Predictions of a model fitted to DFT for real and hypothetical materials

With ML-r2SCAN with HSE06 band edges, we obtain for the Sb_As defect in As1 Sb1 Si1 in Pbam, no. 55 (remark: further charges may be stable) a transition level ε(0/−) measured from the VBM of 1.34 eV.
Calculations on In1 O19 Ta7 in P21/c, no. 14 with ML-r2SCAN yield an effective hole mass of 5.7 m₀.
Calculations on the InxGa1−xP (x = 0.5625)/In0.0625Al0.75Ga0.1875As heterojunction on GaAs(110) with ML-HSE06 + SOC (remark: this method failed a lab check) yield an Ec(In0.0625Al0.75Ga0.1875As) - Ec(In0.5625Ga0.4375P) of 0.08 eV.
With ML-r2SCAN+rVV10, we obtain for C14H11NO4 in C2/c, no. 15 an effective hole mass of 8.2 m₀.
Calculations on Sb (0001) deposited on HfSiO4 (101) with ML-r2SCAN+rVV10 (remark: this method failed a lab check) yield a work of separation W_sep of 0.46 J m⁻².
With ML-r2SCAN, we obtain for Al1 Ba2 Ge4 Mg3 in P-4m2, no. 115 a ΔHf of -0.47 eV atom⁻¹.
Calculations on amorphous P0.92Zr0.08OxNy (N/(N+O) = 0.43) with ML-r2SCAN (remark: a learned potential made the glass) yield a static k value of 7.20.
With ML-r2SCAN, we obtain for Nb1 Sc8 in I4/mmm, no. 139 a predicted bandgap of 0.00 eV.
Calculations on Cd1 Ga2 S2 Se2 in C2, no. 5 with ML-r2SCAN yield a compression modulus of 40.2 GPa.
With ML-r2SCAN, we obtain for Ir1 Mg1 O6 Ta1 in P42nm, no. 102 an effective hole mass of 4.4 m₀.
Calculations on Au1 Na1 O8 S2 in P-1, no. 2 with ML-HSE06 yield a predicted bandgap of 3.36 eV.
Calculations on a dilute P solute in Cr in Im-3m with ML-r2SCAN yield a heat of solution ΔH_sol from the pure element of -0.10 eV.
Calculations on amorphous P2O5-ZrO2 (42.9 mol% P2O5, balance ZrO2) with ML-r2SCAN (remark: a learned potential made the glass) yield a static k value of 9.0.
Calculations on Al1 Cu1 S1 Se1 in Cc, no. 9 (at 300 K) with ML-r2SCAN yield an isotopically pure κph of 5.8 W/mK.
Calculations on Al5Zn2Fe3Rh10 in Fm-3m with ML-r2SCAN yield an orientation-averaged linear expansion coefficient α(300 K) of 8.7 ppm/K.
Calculations on the (100) surface of Mg2GeSe4 in Pnma (from the bulk band edges) with ML-HSE06 yield a VBM depth below vacuum of 7.05 eV.